Surrogate-model predictions for possibly hypothetical materials.

ordered In0.25Al0.75N [Cm, no. 8], substitutional carbon on the nitrogen site by ML-hybrid DFT (HSE06) (remark: further charges may be stable) -> Ec − ε(0/-1) 2.26 eV
Cu2SiTe3 [Cc, no. 9], substitutional nitrogen on the tellurium site by ML-hybrid DFT (HSE06) (remark: further charges may be stable) -> Ec − ε(0/-1) 0.89 eV
MgBeSeS [Cm, no. 8], sulfur-site vacancy by ML-hybrid DFT (HSE06) (remark: further charges may be stable) -> Ec − ε(0/-1) 0.26 eV
Cd3Cr9S16 [Cmc21, no. 36], chromium-site vacancy by ML-DD-RSH-CAM (remark: further charges may be stable) -> Ec − ε(0/-1) 1.13 eV
SrCaSn [Pnma, no. 62], substitutional lithium on the strontium site by ML-hybrid DFT (HSE06) (remark: further charges may be stable) -> Ec − ε(0/-1) 0.66 eV
SiO2 [Cc, no. 9], substitutional nitrogen on the oxygen site by ML-DD-RSH-CAM (remark: further charges may be stable) -> Ec − ε(0/-1) 4.52 eV
CdAlAsS [R3m, no. 160], substitutional nitrogen on the sulfur site by ML-r²SCAN with HSE06 band edges (remark: further charges may be stable) -> Ec − ε(0/-1) 1.96 eV
LiMg3AlTe5 [C222, no. 21], lithium-site vacancy by ML-r²SCAN with HSE06 band edges (remark: further charges may be stable) -> Ec − ε(0/-1) 2.58 eV